Mg2Lu2O5/GaN interface / ML-r2SCAN with hybrid band edges (remark: a learned potential made the glass; this method failed a lab check) / electron barrier: 1.1 eV
triclinic Sr2SiMoO6 (space group P-1) / ML-HSE06 / electronic permittivity: 4.5
P63/mmc MgMoN2(10-10) on R-3m AgScO2(0001) / ML-r2SCAN+rVV10 with HSE06 band edges / valence offset (film less substrate): 1.8 eV
Zr3Si2 on 4H-SiC(0001) / ML-r2SCAN with HSE06 band edges (remark: this method failed a lab check) / electron barrier: 1.0 eV
triclinic Bi2GeTeO8 (space group P-1), tellurium vacancy migration, ion charge: -1, path: the easiest / ML-r2SCAN+rVV10 on a learned potential's paths / migration barrier: 3.0 eV
orthorhombic Mg3CoO4 (magnesium cobalt oxide) (space group Pnn2) / ML-r2SCAN+U / estimated band gap: 3.2 eV
V3Ir on AlGaN2(0001) / ML-r2SCAN with HSE06 band edges (remark: this method failed a lab check) / electron barrier: 0.9 eV
interface of Al0.8125In0.1875Sb with Ga0.875In0.125Sb on a (001) ZnTe substrate / ML-HSE06+SOC (remark: this method failed a lab check) / electron barrier from the first layer into the second: -0.4 eV
monoclinic GeNbO4(100) slab (space group C2/m) / ML-r2SCAN / ionization potential: 5.7 eV
Zr2NS (space group R3m) / ML-r2SCAN / formation energy: -1.8 eV per atom
monoclinic K2BeCd4Te10 (potassium beryllium cadmium telluride) (space group P2), (120) surface plane / ML-r2SCAN / ionization potential: 4.7 eV
crystalline Tc on amorphous HfSiO4 with 4.5 O/nm² between them / ML-r2SCAN (remark: a learned potential made the glass) / unrelaxed work of separation: 1.3 J/m²
triclinic GeAs2O7 (space group P1) / an ML model of an optimally tuned hybrid with spin-orbit coupling / estimated band gap: 6.0 eV
Ru(0001) contact to monolayer HfSe2 / ML-r2SCAN+rVV10 / unrelaxed work of separation: 1.4 J/m²
orthorhombic Y2N5In (space group Amm2) / ML-r2SCAN / formation energy: -0.7 eV per atom
orthorhombic Hg2CaO3 (mercury calcium oxide) (space group Imm2) / ML-GW (G0W0@HSE06) / estimated band gap: 1.7 eV